Task: estimate the ML-r²SCAN+rVV10 result for amorphous Hf49Mg44Si7 oxide (remark: a learned potential made the glass).
Answer: density 6.81 g/cm³

Q: What does ML-r²SCAN+rVV10 give for a-Ti$_{0.85}$Nb$_{0.12}$Pb$_{0.03}$O$_{2.03}$ (remark: a learned potential made the glass)?
A: The density is 4.23 g/cm³.

Task: estimate the ML-r²SCAN+rVV10 result for a-Zr$_{0.59}$Si$_{0.21}$La$_{0.2}$O$_{1.9}$ (remark: a learned potential made the glass).
Answer: density 5.07 g/cm³

Task: estimate the ML-r²SCAN+rVV10 result for a-Hf$_{0.48}$Ti$_{0.31}$La$_{0.18}$Si$_{0.03}$O$_{1.91}$ (remark: a learned potential made the glass).
Answer: density 7.02 g/cm³

Task: estimate the ML-DFT-r2SCAN result for amorphous Cu71Nb29 (remark: a learned potential made the glass).
Answer: density 8.72 g/cm³

Q: What does ML-r²SCAN+rVV10 give for a-Hf$_{0.66}$Zr$_{0.17}$La$_{0.17}$O$_{1.915}$ (remark: a learned potential made the glass)?
A: The density is 8.20 g/cm³.

Task: estimate the ML-r²SCAN+rVV10 result for a-Te$_{0.9}$Bi$_{0.1}$O$_{1.95}$ (remark: a learned potential made the glass).
Answer: density 5.91 g/cm³

Q: What does ML-r²SCAN+rVV10 give for a-P$_{0.57}$W$_{0.26}$Al$_{0.17}$O$_{2.46}$ (remark: a learned potential made the glass)?
A: The density is 3.52 g/cm³.

Q: What does ML-r²SCAN+rVV10 give for a-Si$_{0.77}$P$_{0.13}$B$_{0.1}$O$_{2.02}$ (remark: a learned potential made the glass)?
A: The density is 2.22 g/cm³.

Q: What does ML-DFT-r2SCAN give for a-Zr$_{0.62}$Mo$_{0.24}$La$_{0.05}$N$_{0.09}$ (remark: a learned potential made the glass)?
A: The density is 7.16 g/cm³.

Q: What does ML-r²SCAN+rVV10 give for amorphous Ge36S35Te29 (remark: a learned potential made the glass)?
A: The density is 4.17 g/cm³.

Task: estimate the ML-DFT-r2SCAN result for Ni$_{0.54}$Ta$_{0.06}$B$_{0.4}$ amorphous alloy (remark: a learned potential made the glass).
Answer: density 8.60 g/cm³

Task: estimate the ML-r²SCAN+rVV10 result for amorphous In63Ge18Sn12Zn7 oxide (remark: a learned potential made the glass).
Answer: density 6.37 g/cm³

Q: What does ML-r²SCAN+rVV10 give for a-Ge$_{0.55}$As$_{0.03}$Te$_{0.23}$Se$_{0.19}$ (remark: a learned potential made the glass)?
A: The density is 5.20 g/cm³.

Q: What does ML-r²SCAN+rVV10 give for a-Hf$_{0.51}$Si$_{0.23}$La$_{0.18}$Al$_{0.08}$O$_{1.87}$ (remark: a learned potential made the glass)?
A: The density is 6.79 g/cm³.

Q: What does ML-r²SCAN+rVV10 give for a-Zn$_{0.19}$As$_{0.33}$S$_{0.48}$ (remark: a learned potential made the glass)?
A: The density is 3.57 g/cm³.

Q: What does ML-r²SCAN+rVV10 give for a-Al$_{0.4}$Zn$_{0.39}$Ta$_{0.21}$O$_{1.515}$ (remark: a learned potential made the glass)?
A: The density is 5.49 g/cm³.

Q: What does ML-r²SCAN+rVV10 give for amorphous Mo70Sr18Ga12 oxide (remark: a learned potential made the glass)?
A: The density is 4.75 g/cm³.

Task: estimate the ML-r²SCAN+rVV10 result for amorphous Ag78Ta22 oxide (remark: a learned potential made the glass).
Answer: density 8.16 g/cm³

Q: What does ML-r²SCAN+rVV10 give for a-Ti$_{0.59}$Hf$_{0.33}$Si$_{0.08}$O$_{2}$ (remark: a learned potential made the glass)?
A: The density is 5.71 g/cm³.

Task: estimate the ML-r²SCAN+rVV10 result for amorphous silicon magnesium oxynitride (Mg/(Si+Mg) = 0.14, N/(N+O) = 0.47) (remark: a learned potential made the glass).
Answer: density 2.76 g/cm³

Q: What does ML-r²SCAN+rVV10 give for amorphous silicon aluminum zirconium oxynitride (Al/(Si+Al+Zr) = 0.33, Zr/(Si+Al+Zr) = 0.11, N/(N+O) = 0.4) (remark: a learned potential made the glass)?
A: The density is 3.21 g/cm³.

Q: What does ML-r²SCAN+rVV10 give for a-Ga$_{0.38}$Nb$_{0.31}$Si$_{0.31}$O$_{1.965}$ (remark: a learned potential made the glass)?
A: The density is 3.74 g/cm³.

Q: What does ML-r²SCAN+rVV10 give for amorphous S24Ge23P12Te41 (remark: a learned potential made the glass)?
A: The density is 4.38 g/cm³.